Learned estimates of DFT results (not simulated directly):

According to ML-r2SCAN+rVV10 with HSE06 band edges, CoAl(110) bonded to Y2SiO5(001) (X2 oxyorthosilicate type) has a Schottky barrier Φn of 3.2 eV.
At the ML-r2SCAN+rVV10 with HSE06 band edges level, Tl(0001) bonded to MgF2(110) (rutile type) shows a Schottky barrier Φn of 2.1 eV.
According to ML-r2SCAN+rVV10 with HSE06 band edges, RuAl(110) bonded to CaWO4(112) (scheelite type) has a Schottky barrier Φn of 1.4 eV.
According to ML-r2SCAN+rVV10 with HSE06 band edges, Ca(111) bonded to ZnF2(110) (rutile type) has a Schottky barrier Φn of 0.5 eV.
According to ML-r2SCAN+rVV10 with HSE06 band edges, Co(0001) bonded to LaOBr(001) (matlockite type) has a Schottky barrier Φn of 1.4 eV.
According to ML-r2SCAN+rVV10 with HSE06 band edges, Re(0001) bonded to LaOBr(001) (matlockite type) has a Schottky barrier Φn of 1.4 eV.
At the ML-r2SCAN+rVV10 with HSE06 band edges level, NiAl(110) bonded to Ta2O5(100) (B-type pentoxide type) shows a Schottky barrier Φn of 0.6 eV.
According to ML-r2SCAN+rVV10 with HSE06 band edges, Fe(110) bonded to MgAl2O4(001) (spinel type) has a Schottky barrier Φn of 3.0 eV.
At the ML-r2SCAN+rVV10 with HSE06 band edges level, Ru(0001) bonded to ZrO2-ended BaZrO3(001) (cubic perovskite type) shows a Schottky barrier Φn of 1.8 eV.
According to ML-r2SCAN+rVV10 with HSE06 band edges, Re(0001) bonded to HfGeO4(001) (scheelite type) has a Schottky barrier Φn of 2.1 eV.
At the ML-r2SCAN+rVV10 with HSE06 band edges level, Pd(001) bonded to Ti-ended CaTiO3(010) (orthorhombic perovskite type) shows a Schottky barrier Φn of 1.0 eV.
According to ML-r2SCAN+rVV10 with HSE06 band edges, Pt3Sn(111) on HfO2(001) (baddeleyite structure) has a Schottky barrier Φn of 2.2 eV.